Estimates for ideal, clean interfaces

With ML-predicted r2SCAN+rVV10, we obtain for a film of Fd3̄m MgRh₂O₄(100) on R3̄ Ba₂BiSbO₆(011̄2) a work of separation W_sep of 1.58 J/m2.

Calculations on P63/mmc V2AlC(0001) on Pnma NiSi(001) with ML-predicted r2SCAN+rVV10 yield a work of separation W_sep of 4.42 J/m2.